Surrogate-model predictions for known or invented materials:

Compound, Space group, Theory, Conduction spin splitting [meV]
AgAsOS, P2₁, ML-r²SCAN + SOC, 5